Rough figures, taken from calculations and perturbed at random

[approximate HSE] α-Al2O3 (R-3c), F on O's site next to Ga on Al's site (remark: some electrons of Ga_Al(-2) may be the host's own): binding energy (positive if they attract) (F_O(+1) + Ga_Al(-2) → F_O–Ga_Al(-1)) = 1.86 eV
[approximate HSE] GaN, magnesium–indium defect pair (Mg_Ga–In_Ga): binding energy (positive if they attract) (In_Ga(0) + Mg_Ga(-1) → In_Ga–Mg_Ga(-1)) = 0.28 eV
[approximate HSE] β-Ga₂O₃, zirconium–indium defect pair (Zr_Ga–In_Ga): binding energy (positive if they attract) (Fermi level at mid-gap) = -0.28 eV
[approximate HSE] baddeleyite-type HfO₂, oxygen–hafnium divacancy (Va_O–Va_Hf) (remark: v_Hf–v_O(-4) may not be converged; v_Hf(-4) may not be converged): binding energy (positive if they attract) (v_Hf(-4) + v_O(0) → v_Hf–v_O(-4)) = 0.06 eV
[approximate HSE] AlN, sulfur–beryllium defect pair (S_N–Be_Al): binding energy (positive if they attract) (Fermi level at mid-gap) = 1.85 eV
[approximate HSE] 4H-SiC, scandium–boron defect pair (Sc_Si–B_C) (remark: B_C–Sc_Si can rearrange into a lower defect): binding energy (positive if they attract) (B_C(-1) + Sc_Si(-1) → B_C–Sc_Si(-2)) = -0.83 eV
[approximate HSE] HfZrO4 (Pc), Al on Zr's site next to Ti on Hf's site, an ordered alloy: binding energy (positive if they attract) (Al_Zr(0) + Ti_Hf(0) → Al_Zr–Ti_Hf(0)) = 0.22 eV